Output of a DFT surrogate:

Q: What does ML-DFT-HSE06 give for a palladium-on-tantalum antisite defect in triclinic Ta$_{2}$Pd$_{3}$Se$_{8}$ [P$\bar{1}$] (remark: further charges may be stable)?
A: The (0/−1) acceptor level above the valence band is 0.7 eV.

Q: What does ML-r2SCAN with HSE06 band edges give for P on S's site in Na2Cu4S3 [C2/m] (remark: further charges may be stable)?
A: The (0/−1) acceptor level above the valence band is 0.1 eV.

Q: What does ML-DD-RSH-CAM give for Tl on Ca's site in CaSe [Fm-3m] (remark: further charges may be stable)?
A: The (0/−1) acceptor level above the valence band is 1.6 eV.

Task: estimate the ML-DFT-HSE06 result for nitrogen replacing sulfur in monoclinic Si$_{2}$O$_{3}$S [Cm] (remark: further charges may be stable).
Answer: (0/−1) acceptor level above the valence band 2.4 eV

Task: estimate the ML-DFT-HSE06 result for indium replacing tin in trigonal SrSnPdS$_{4}$ [P$\bar{3}$m1] (remark: further charges may be stable).
Answer: (0/−1) acceptor level above the valence band 0.4 eV

Q: What does ML-r2SCAN with HSE06 band edges give for Cl on S's site in AgHg2AlS4 [I-42m] (remark: further charges may be stable)?
A: The (0/−1) acceptor level above the valence band is 1.7 eV.

Task: estimate the ML-r2SCAN with HSE06 band edges result for S vacancy in Nd10S19 [P42/n] (remark: further charges may be stable; 4f levels left out).
Answer: (0/−1) acceptor level above the valence band 1.2 eV

Task: estimate the ML-DFT-HSE06 result for a nitrogen-on-hydrogen antisite defect in triclinic CuC$_{5}$N$_{2}$H$_{5}$I [P$\bar{1}$] (remark: further charges may be stable).
Answer: (0/−1) acceptor level above the valence band 1.8 eV

Task: estimate the ML-DFT-HSE06 result for lithium replacing cobalt in rhombohedral Cu$_{6}$Co$_{3}$Mo$_{4}$S$_{12}$ [R3] (remark: further charges may be stable).
Answer: (0/−1) acceptor level above the valence band 0.2 eV

Q: What does ML-DD-RSH-CAM give for Sn on Sb's site in RuSbTe [P21/c] (remark: further charges may be stable)?
A: The (0/−1) acceptor level above the valence band is 0.0 eV.

Task: estimate the ML-DD-RSH-CAM result for a hydrogen interstitial defect in orthorhombic Li$_{2}$PdO$_{2}$ [Immm] (remark: further charges may be stable).
Answer: (0/−1) acceptor level above the valence band 3.5 eV

Task: estimate the ML-r2SCAN with HSE06 band edges result for B vacancy in CaSi(BO3)2 [R-3] (remark: further charges may be stable).
Answer: (0/−1) acceptor level above the valence band 3.0 eV